Machine-learning estimates, not calculations

At the ML-HSE06 level, the 1NN complex of Mn at a site normally held by Al with the Ti_Al substitutional defect in wurtzite AlN (remark: shallow levels aren't counted) shows a transition level above valence band (+2/+1) of 0.74 eV.

According to surrogate HSE06, the Hf_O-K_i pair in monoclinic HfO2 (remark: shallow levels aren't counted) has a transition level for +7/+5 relative to the VBM of 2.05 eV.

According to ML-HSE06, a single C atom replacing O next to the Lu-on-Si substitution in α-quartz SiO2 (P3221) (remark: shallow levels aren't counted) has a thermodynamic -2/-3 level above the valence band of 6.1 eV.

At the estimated HSE06 level, the Ge_W-P_Se complex in 2H-WSe2 (remark: shallow levels aren't counted) shows a -1/-2 thermodynamic level (from VBM) of 0.92 eV.